According to ML-DFT-r2SCAN, rhombohedral ScNi₃Al₉ (space group #155) has an incompressibility of 120 GPa.